Estimated by a model fitted to DFT

HfO2 in Pca21, vacancy-assisted P on O sites (with V_O) with charge -1, polar orthorhombic
functional: surrogate r2SCAN
kinetic barrier to long-range diffusion: 2.82 eV

zinc-blende GaAs, S on As's site next to W on Ga's site
functional: ML-estimated HSE06
remark: shallow levels aren't counted
+2/+1 level, VBM-referenced: 0.6 eV

2H-AlN, K on Al's site next to Ta on Al's site
functional: ML-HSE06
remark: shallow levels aren't counted
energy of the -1/-2 transition above the valence band top: 5.29 eV

α-Al2O3, substitutional Fe on the Al site in the first coordination shell of a single B atom replacing Al
functional: ML-predicted HSE06
remark: shallow levels aren't counted
thermodynamic charge transition level (+3/+2) from the valence band: 0.15 eV

Y3Al5O12 in Ia-3d, mobile interstitial B in charge state -1, garnet
functional: ML-r2SCAN
diffusion barrier: 1.2 eV

3C-SiC, H_i-Mn_i complex
functional: surrogate HSE06
remark: shallow levels aren't counted
E(+2/+1) − E_VBM: 0.98 eV

germanium, tellurium on the germanium site next to zinc replacing a germanium atom
functional: ML-HSE06
binding energy for E_F pinned at the conduction band's bottom: 1.45 eV

InGaZnO4 in P2/m, Sn substituting for In immediately neighbouring Lu substituting for Zn, an ordered alloy
functional: estimated HSE06
energy gain upon Lu_Zn(+1) + Sn_In(+1) → Lu_Zn–Sn_In(+2): -0.26 eV